Surrogate-model predictions

ordered Hf0.5Zr0.5O2 [Pc, no. 7], Y–Te complex (Y_{Hf}–Te_{O}), modeled as an ordered alloy by estimated HSE06 (remark: shallow levels aren't counted) => transition level above valence band (+1/-1) 2.2 eV
alpha-alumina, P–Cl complex (P_{Al}–Cl_{O}) by ML-HSE06 (remark: shallow levels aren't counted) => transition level above valence band (+3/+1) 4.22 eV
monoclinic hafnium oxide [P2_1/c, no. 14], Sn–Be complex (Sn_{Hf}–Be_{Hf}) by surrogate HSE06 (remark: shallow levels aren't counted) => transition level above valence band (-2/-4) 4.74 eV
rutile SnO2 [P42/mnm], Ca on Sn's site next to Zn on Sn's site by estimated HSE06 (remark: shallow levels aren't counted) => transition level above valence band (-2/-3) 2.07 eV
monoclinic ZrO2 [P21/c], Al on Zr's site next to interstitial Fe by surrogate HSE06 (remark: shallow levels aren't counted) => transition level above valence band (+3/+2) 0.36 eV
hafnon (hafnium silicate), Mg–Ga complex (Mg_{Hf}–Ga_{Hf}) by ML-estimated HSE06 (remark: shallow levels aren't counted) => transition level above valence band (-2/-3) 1.68 eV
gallium nitride (GaN), P–As complex (P_{Ga}–As_{N}) by surrogate HSE06 (remark: shallow levels aren't counted) => transition level above valence band (+2/0) 2.7 eV
zinc-blende Si0.5Ge0.5, C–Bi complex (C_{Si}–Bi_{Ge}), modeled as an ordered alloy by ML-predicted HSE06 (remark: shallow levels aren't counted) => transition level above valence band (+1/0) 0.85 eV
Cu2O [Pn-3m], Ca on Cu's site next to Zr on Cu's site by ML-HSE06 (remark: shallow levels aren't counted) => transition level above valence band (+2/+1) 1.14 eV
rutile titanium dioxide [P4_2/mnm, no. 136], vacancy–Sc complex (V_{Ti}–Sc_{Ti}) by ML-HSE06 (remark: shallow levels aren't counted) => transition level above valence band (0/-1) 0.59 eV
gallium arsenide (GaAs), W–Si complex (W_{Ga}–Si_{Ga}) by ML-estimated HSE06 (remark: shallow levels aren't counted) => transition level above valence band (+3/+2) 0.11 eV
alpha-quartz GeO2 [P3121], Mg on Ge's site next to Ti on Ge's site by ML-HSE06 (remark: shallow levels aren't counted) => transition level above valence band (-1/-2) 3.14 eV